Estimated by a model fitted to DFT

Crystal	Theory	Remark	Result
discandium carbide (0001) [P-3m1] on a cobalt sulfarsenide (010) [Pca21] substrate	ML-estimated r2SCAN+rVV10	this method failed a lab check: work of separation	separation work 3.22 J/m^2
strontium(001) in contact with hafnium nitride (110)	ML-estimated r2SCAN+rVV10	this method has passed no lab check, and failed one on pairs that react	ideal work of separation (W_sep) 2.22 J/m^2
MgAu(100) [Pm-3m] on a platinum(110) [Fm-3m] substrate	ML-estimated r2SCAN+rVV10	-	separation work 4.04 J/m^2
molybdenum dioxide (101) [P42/mnm] on a NbPd3(112) [I4/mmm] substrate	ML-estimated r2SCAN+rVV10	-	separation work 3.09 J/m^2
MgPd(100) [Pm-3m] on a cobalt(II) fluoride (110) [P42/mnm] substrate	ML-estimated r2SCAN+rVV10	this method failed a lab check: work of separation	separation work 1.63 J/m^2
palladium monosilicide (101) [Pnma] on an InGaO3(0001) [P63/mmc] substrate	ML-estimated r2SCAN+rVV10	this method failed a lab check: work of separation	separation work 1.23 J/m^2
hafnium(0001) in contact with magnesium gallate (001)	ML-estimated r2SCAN+rVV10	this method failed a lab check: a work of adhesion's change between two substrates	ideal work of separation (W_sep) 2.28 J/m^2
Cu2HgSiS4(010) [Pmn21] on a silver thiophosphate (010) [Pmn21] substrate	ML-estimated r2SCAN+rVV10	-	separation work 0.67 J/m^2